Calculated results with some random noise added

Compound, Space group, System, Theory, Remark, Result
baddeleyite-type HfO2, -, Y_Hf-Zr_Hf complex, approximate HSE06, -, transition level for 0/-1 relative to the VBM 0.86 eV
α-quartz SiO2, -, S_O-V_Si complex, approximate HSE06, -, E(+2/0) − E_VBM 3.84 eV
monoclinic ZrO2, -, complex of Sr substituting for Zr and an interstitial F atom at nearest-neighbour separation, approximate HSE06, Sr_Zr–F_i(0) can rearrange into a lower defect; the host may rearrange around Sr_Zr–F_i(0); Sr_Zr–F_i(-1) can rearrange into a lower defect; the host may rearrange around Sr_Zr–F_i(-1); Sr_Zr–F_i can rearrange into a lower defect, thermodynamic 0/-1 level above the valence band 0.57 eV
BN, F-43m, complex of oxygen at a nitrogen site and a V_B vacancy, approximate HSE06, -, location of ε(+1/0) above the valence band edge 0.42 eV